Cmmm Ta5B6(010) on R-3c GaF3(01-12) / ML-r2SCAN+rVV10 with HSE06 band edges (remark: this method failed a lab check) / n-type Schottky barrier height: 1.59 eV
amorphous Si83Al9Y8 oxynitride with 11% N / ML-HSE06 (remark: a learned potential made the glass) / estimated bandgap with tail states: 5.10 eV
CaZn<sub>3</sub>F<sub>8</sub> (space group Cm) / ML-r²SCAN / estimated electronic band gap: 4.72 eV
BaSrB<sub>8</sub>O<sub>14</sub> (space group P3m1) / ML-r²SCAN / compression modulus: 102 GPa
amorphous Nb<sub>0.7</sub>Ta<sub>0.3</sub>O<sub>2.5</sub> deposited on 4H-SiC / ML-r2SCAN with hybrid band edges (remark: a learned potential made the glass; this method failed a lab check) / conduction band discontinuity ΔE<sub>c</sub> (positive if higher in Nb<sub>0.7</sub>Ta<sub>0.3</sub>O<sub>2.5</sub>): -0.09 eV
Si<sub>0.41</sub>Sc<sub>0.31</sub>Al<sub>0.15</sub>La<sub>0.13</sub>O<sub>1.22</sub>N<sub>0.32</sub> glass / an ML model of a learned potential / dens.: 3.64 g/cm3
ErZn<sub>12</sub>–N-terminated diamond(111) interface / ML-r2SCAN with HSE06 band edges (remark: this method failed a lab check; 4f levels left out) / n-type Schottky barrier height: 0.73 eV
Mg<sub>5</sub>SeS<sub>4</sub> (space group I-4m2), interstitial H / ML-HSE06 (remark: further charges may be stable) / donor level (0/+) above E<sub>v</sub>: 2.37 eV
Fm-3m LiI(110) on R-3m TlBiS2(10-14) / ML-r2SCAN+rVV10 (remark: this method failed a lab check) / W<sub>sep</sub>: 0.42 J m⁻²
amorphous Ni50Ir21P29 / ML-r²SCAN (remark: a learned potential made the glass) / dens.: 10.76 g/cm3
amorphous Si73Y22Ta5 oxynitride with 38% N / an ML model of a learned potential / dens.: 3.62 g/cm3
Mg<sub>2</sub>NbBO<sub>6</sub> (space group Pnma), neutral O-site vacancy, O-rich / ML-HSE06 / E<sub>f</sub>: 6.35 eV
Mg<sub>2</sub>BeN<sub>2</sub> (space group R-3m) / ML-HSE06 / estimated electronic band gap: 2.73 eV
NbVGaAg (space group P-6m2) / ML-r²SCAN / ω<sub>p</sub>: 3.06 eV
Ba4Hf3O10 (space group Pc), (100) surface / ML-r2SCAN+rVV10 / surface formation energy: 1.11 J m⁻²
Sr2Ni3O8 (space group C2/m) / ML-r2SCAN, quasi-harmonic to first order / average linear CTE at 300 K (r2SCAN): 6.2 10⁻⁶/K